{"compound": "Co(0001) on KTaO3(110) (cubic perovskite structure)", "method": "ML-r2SCAN+rVV10", "remark": "this method failed a lab check", "interfacial cleavage energy [J/m2]": 1.15}
{"compound": "Mo(110) on WB(112) (α-MoB structure)", "method": "ML-r2SCAN+rVV10", "remark": "this method failed a lab check", "interfacial cleavage energy [J/m2]": 5.06}
{"compound": "Ni(111) on Ti-ended Ti5Si3(0001) (Mn5Si3 structure)", "method": "ML-r2SCAN+rVV10", "remark": "this method failed a lab check", "interfacial cleavage energy [J/m2]": 4.17}
{"compound": "Tl(0001) on Mg-ended MgB2(0001) (aluminium diboride structure)", "method": "ML-r2SCAN+rVV10", "remark": "this method failed a lab check", "interfacial cleavage energy [J/m2]": 1.26}
{"compound": "Nb (110)/Co-terminated CoSi (111) stack", "method": "ML-r2SCAN+rVV10", "remark": "this method failed a lab check", "interfacial cleavage energy [J/m2]": 4.41}
{"compound": "CuAu (101)/Re-terminated ReB2 (0001) stack", "method": "ML-r2SCAN+rVV10", "remark": "this method failed a lab check", "interfacial cleavage energy [J/m2]": 3.64}
{"compound": "Sr (001)/TiSi-terminated Ti5Si3 (10−11) stack", "method": "ML-r2SCAN+rVV10", "remark": "this method failed a lab check", "interfacial cleavage energy [J/m2]": 1.60}
{"compound": "Na (110)/Y2O3 (110) stack", "method": "ML-r2SCAN+rVV10", "remark": "this method failed a lab check", "interfacial cleavage energy [J/m2]": 0.64}
{"compound": "Tl(0001) on Sn-ended Ti2SnC(0001) (211 MAX structure)", "method": "ML-r2SCAN+rVV10", "remark": "this method failed a lab check", "interfacial cleavage energy [J/m2]": 1.18}
{"compound": "Ta (110)/MgSiN2 (100) stack", "method": "ML-r2SCAN+rVV10", "remark": "this method failed a lab check", "interfacial cleavage energy [J/m2]": 2.89}
{"compound": "Ba (110)/MoSi2 (101) stack", "method": "ML-r2SCAN+rVV10", "remark": "this method failed a lab check", "interfacial cleavage energy [J/m2]": 2.16}
{"compound": "Ca (001)/V2C (111) stack", "method": "ML-r2SCAN+rVV10", "remark": "this method failed a lab check", "interfacial cleavage energy [J/m2]": 1.95}
{"compound": "RuAl (110)/SrO (001) stack", "method": "ML-r2SCAN+rVV10", "remark": "this method failed a lab check", "interfacial cleavage energy [J/m2]": 1.05}
{"compound": "Ag(001) on InTaO4(010) (wolframite structure)", "method": "ML-r2SCAN+rVV10", "remark": "this method failed a lab check", "interfacial cleavage energy [J/m2]": 1.02}
{"compound": "TiAl (101)/MoO2 (−101) stack", "method": "ML-r2SCAN+rVV10", "remark": "this method failed a lab check", "interfacial cleavage energy [J/m2]": 3.08}
{"compound": "CoAl(110) on Ta2O5(100) (B-type pentoxide structure)", "method": "ML-r2SCAN+rVV10", "remark": "this method failed a lab check", "interfacial cleavage energy [J/m2]": 1.17}
{"compound": "RuAl (110)/ZnWO4 (010) stack", "method": "ML-r2SCAN+rVV10", "remark": "this method failed a lab check", "interfacial cleavage energy [J/m2]": 1.14}
{"compound": "Zn (0001)/C-terminated Ti3AlC (001) stack", "method": "ML-r2SCAN+rVV10", "remark": "this method failed a lab check", "interfacial cleavage energy [J/m2]": 2.06}
{"compound": "CuPd (110)/Mo-terminated Mo3Si (001) stack", "method": "ML-r2SCAN+rVV10", "remark": "this method failed a lab check", "interfacial cleavage energy [J/m2]": 3.79}
{"compound": "Ir (111)/Nb2O5 (110) stack", "method": "ML-r2SCAN+rVV10", "remark": "this method failed a lab check", "interfacial cleavage energy [J/m2]": 1.23}
{"compound": "Cu(001) on CaZrO3(001) (orthorhombic perovskite structure)", "method": "ML-r2SCAN+rVV10", "remark": "this method failed a lab check", "interfacial cleavage energy [J/m2]": 1.19}
{"compound": "Mo (110)/BiOCl (001) stack", "method": "ML-r2SCAN+rVV10", "remark": "this method failed a lab check", "interfacial cleavage energy [J/m2]": 0.78}
{"compound": "Co(0001) on CeO2(110) (fluorite structure)", "method": "ML-r2SCAN+rVV10", "remark": "this method failed a lab check", "interfacial cleavage energy [J/m2]": 1.74}
{"compound": "Pd (111)/Ti2N (111) stack", "method": "ML-r2SCAN+rVV10", "remark": "this method failed a lab check", "interfacial cleavage energy [J/m2]": 3.96}